Calculated results with some random noise added

{"formula": "monoclinic HfO2", "sg": "P21/c", "case": "La on Hf's site next to interstitial Li", "xc": "approximate DFT-HSE06", "remark": "some electrons of La_Hf–Li_i(-2) may be the host's own; some electrons of Li_i(-1) may be the host's own", "binding energy (positive if they attract) (La_Hf(-1) + Li_i(-1) → La_Hf–Li_i(-2)) [eV]": 0.27}
{"formula": "wurtzite GaN", "sg": "P63mc", "case": "As on N's site next to a vacancy of Ga", "xc": "approximate DFT-HSE06", "remark": "As_N–v_Ga can rearrange into a lower defect", "transition level below conduction band (-1/-2) [eV]": 0.84}
{"formula": "hexagonal BN", "case": "interstitial silicon (Si_{i}) diffusion, charge state 0, unpaired electrons: 2", "xc": "approximate DFT-r2SCAN", "migration barrier (within the (0 0 1) plane) [eV]": 0.64}
{"formula": "HfZrO4", "sg": "Pc", "case": "Sr on Hf's site next to W on Hf's site, an ordered alloy", "xc": "approximate DFT-HSE06", "binding energy (positive if they attract) (Sr_Hf(-2) + W_Hf(0) → Sr_Hf–W_Hf(-2)) [eV]": -0.05}
{"formula": "monoclinic ZrO2", "case": "substitutional germanium impurity at the zirconium site next to a substitutional germanium impurity at the zirconium site (Ge_{Zr}–Ge_{Zr})", "xc": "approximate DFT-HSE06", "binding energy (positive if they attract) (Ge_Zr(0) + Ge_Zr(0) → Ge_Zr–Ge_Zr(0)) [eV]": 0.08}